Estimated by a model fitted to DFT

monoclinic HfO2, substitutional Na on the Hf site with a single Ta atom replacing Hf as its nearest neighbour
functional: ML-estimated HSE06
remark: shallow levels aren't counted
location of ε(+1/0) above the valence band edge: 0.67 eV

bulk 2H-WS2, Se on the S sublattice as a nearest neighbour of Li substituting for W
functional: ML-HSE06
remark: shallow levels aren't counted
0/-1 level relative to the VBM: 0.24 eV

2H-WSe2 (space group P63/mmc), Hf_W substitution next to an extra, interstitial Fe atom
functional: ML-predicted HSE06
remark: shallow levels aren't counted
+1/0 ionization level above the VBM: 0.11 eV

4H-SiC, substitutional F on the C site adjacent to S at a site normally held by C
functional: ML-estimated HSE06
remark: shallow levels aren't counted
(+2/+1) level measured from the valence band maximum: 2.04 eV